Task: estimate the ML-r²SCAN+U result for Mn$_7$As$_2$Pb$_4$O$_{20}$ (P4/mmm, tetragonal).
Answer: hole effective mass 1.66 m₀

Q: What does ML-r²SCAN+rVV10 give for RbH$_2$S$_3$ (C2, monoclinic)?
A: The E$_f$ is -0.47 eV per atom.